Task: estimate the ML model of the study of a defect (r2SCAN, against HSE06's band edges) result for an interstitial H atom in cubic burnt lime [Fm-3m, no. 225] (remark: further charges may be stable).
Answer: E_f(defect) at EF = (EV + EC)/2 for the most favorable chemical potentials 1.75 eV

Task: estimate the ML-hybrid DFT (HSE06) result for Ca4PNO [Cmc21].
Answer: predicted band gap Eg 2.12 eV

Q: What does an ML model of a learned potential give for Ge15Te75Se10 glass?
A: The dens. is 5.32 g/cc.

Task: estimate the ML-DFT (r2SCAN) result for the Ti4P3/InGaAs2(001) metal-semiconductor junction.
Answer: interfacial energy 0.72 J m-2

Q: What does ML-r2SCAN+U give for tetragonal MnLa2F8 [I-42m, no. 121]?
A: The K0 is 83 GPa.

Task: estimate the ML-r2SCAN with HSE06's shift result for Ge17Te72Se11 glass (remark: a learned potential made the glass; this method failed a lab check).
Answer: predicted band gap energy by the Tauc method 0.68 eV

Q: What does ML-r2SCAN on a learned potential's paths give for vacancy-mediated Bi self-diffusion in orthorhombic Mg5CBi2 [Pnma, no. 62] (path: the easiest)?
A: The activation energy for migration is 1.26 eV.

Q: What does ML-RPBE give for the (01-1) surface of Ni6S [P-1]?
A: The DFT-RPBE adsorption energy E_ads of H is -0.49 eV.

Task: estimate the ML-DFT (r2SCAN) result for tetragonal YCa3Bi [P4/nmm, no. 129].
Answer: predicted band gap Eg 0.00 eV

Task: estimate the ML-HSE06+SOC result for the InxGa1−xSb (x = 0.125)–AlAs1−xSbx (x = 0.5) heterointerface, strained to GaAs (110) (remark: this method failed a lab check).
Answer: valence band offset Ev(first layer) − Ev(second layer) 1.04 eV

Q: What does ML-r2SCAN+U give for trigonal MnPu2O6 [P-31m, no. 162]?
A: The G-modulus is 60 GPa.

Q: What does ML-hybrid DFT (HSE06) give for tetragonal MgZnTeSO4 [I-42d, no. 122]?
A: The predicted band gap Eg is 3.97 eV.

Task: estimate the ML-HSE06+SOC result for the GaAs1−xSbx (x = 0.125)–CdxMg1−xS (x = 0.875) heterointerface, strained to Zn0.9375Cd0.0625S (001) (remark: this method failed a lab check).
Answer: conduction band offset Ec(second layer) − Ec(first layer) -0.55 eV

Task: estimate the ML-r2SCAN+rVV10 result for triclinic NaSr3SiS3 [P-1, no. 2].
Answer: E_form -1.81 eV/atom

Task: estimate the ML-HSE06+SOC result for Al0.9375Ga0.0625N/In0.125Al0.75Ga0.125N on AlN(0001) (remark: this method failed a lab check).
Answer: valence band offset Ev(first layer) − Ev(second layer) -0.46 eV

Q: What does ML-DFT (r2SCAN) give for Y6In5Ge [Cmmm]?
A: The plasma frequency is 3.32 eV.

Task: estimate the ML-DFT (r2SCAN) result for the (100) surface of TbCoSi3 [I4mm].
Answer: E_vac − EF 4.17 eV

Q: What does ML-r2SCAN on a learned potential's paths give for Mg_i migration in rhombohedral magnesium titanium trioxide [R-3, no. 148] (ion charge: 2, path: the easiest)?
A: The activation energy for migration is 2.17 eV.

Q: What does ML-r2SCAN and r2SCAN+rVV10 give for MgHgSeS [P3m1]?
A: The static dielectric constant is 12.1.

Task: estimate the ML-r2SCAN and PBEsol+U result for Os5As4S6 [P21/c].
Answer: static dielectric constant 22.8

Task: estimate the ML-DFT (r2SCAN) result for monoclinic Mg3Si2As4 [C2/c, no. 15].
Answer: G-modulus 35.5 GPa

Q: What does ML-r2SCAN with HSE06 band edges give for the Hf4CuSi4/GaN(10-10) metal-semiconductor junction (remark: this method failed a lab check)?
A: The Schottky barrier to the conduction band is 0.63 eV.

Q: What does ML-DFT (r2SCAN) give for amorphous SiO2/HfO2 with an oxide layer of Nd (remark: a learned potential made the glass; this method failed a lab check; the HfO2 is largely crystalline)?
A: The ΔVth is -0.574 V.

Task: estimate the ML-r2SCAN+rVV10 result for rhombohedral Rb2CdU3S8 [R3m, no. 160].
Answer: E_form -1.56 eV/atom

Q: What does ML-HSE06+SOC give for ZnO/In0.25Al0.125Ga0.625N on ZnO(0001) (remark: this method failed a lab check)?
A: The valence band offset Ev(first layer) − Ev(second layer) is -0.08 eV.

Task: estimate the ML-DFT (r2SCAN) result for Ga and Ge on each other's sites in hexagonal CaGaGe [P6_3/mmc, no. 194] (charge: 0).
Answer: formation energy of a pair of neighbouring anti-site defects 0.32 eV

Task: estimate the ML-DFT (r2SCAN) result for trigonal CaGa2Ge2O8 [P-3, no. 147].
Answer: electronic dielectric constant 2.90

Task: estimate the ML-DFT (r2SCAN) result for CaZnSnN2 [R3m].
Answer: static dielectric constant 19.1

Q: What does ML-DFT (r2SCAN) give for Si2PtLa [I-4m2]?
A: The predicted band gap Eg is 0.00 eV.

Q: What does ML-r2SCAN+U+rVV10 give for a (1 0 2)-oriented surface of tetragonal nickel(II) stannate [P4mm, no. 99]?
A: The E_surf is 1.54 J m-2.

Q: What does ML-r2SCAN+rVV10 with HSE06 band edges give for rhombohedral Sr3P2O8(0001)/cubic GaAs(110)?
A: The valence band offset Ev(film) − Ev(substrate) is -0.59 eV.

Task: estimate the ML-r2SCAN+rVV10 with HSE06 band edges result for an interstitial H atom in triclinic antimony thiophosphate [P-1, no. 2] (in the growth that favours it most) (remark: further charges may be stable).
Answer: defect formation enthalpy with the Fermi energy at midgap 1.11 eV